Estimates only: a machine-learned model predicted what each named method would give, and no value below is a calculation or measurement. Some random noise has been added.

For reference, the ML-estimated r2SCAN+rVV10 work of separation (relaxed separated slabs minus the joined interface, per unit area, with the impurity on its preferred side) for the Ir(111)-on-orthorhombic perovskite-structured CaSnO<sub>3</sub>(001) interface carrying S at 2.2 atoms per nm² (remark: this method failed a lab check: a work of adhesion's change between two substrates) is 0.9 J/m².
Here the incremental binding energy (separate cluster and interstitial minus the combined complex, all neutral) for an interstitial Mn atom attached to a vacancy decorated with three S on adjacent substitutional sites in Si-I is given by ML-estimated HSE as 0.97 eV.
With ML-estimated HSE, the complex binding energy (neutral pair from neutral constituents, energy released on pairing) for the hafnium-zinc pair (Hf_{Si}–Zn_{i}) in zinc-blende SiGe (F-43m, atomically ordered alloy) is 2.63 eV.
As for an interface between Mg and SiGe(001) containing substitutional Sb (remark: an idealized interface), the best-site segregation energy with ML-estimated r²SCAN comes out at -2.3 eV.
Q: What is the ML-estimated HSE association energy (> 0 is attractive) for neutral defects for Sc_Sn–Cl_i in cassiterite (tin dioxide)? A: 1.8 eV.
Checked the ML-estimated HSE pair binding energy (positive = bound) for neutral defects for the Au(Si)–Li(Si) center in zinc blende SiGe (atomically ordered alloy) and got 0.16 eV.
